Calculated results with some random noise added

Formula & Space group & Case & Functional & Remark & -2/-4 thermodynamic level (from VBM) [eV] \\
\hline
HfZrO4 & Pc & Ga in place of one Hf atom next to an Y_Zr substitution, an ordered alloy & approximate HSE06 & Ga_Hf–Y_Zr(-4) can rearrange into a lower defect; some electrons of Ga_Hf–Y_Zr(-4) may be the host's own; the host may rearrange around Ga_Hf–Y_Zr(-4) & 5.2 \\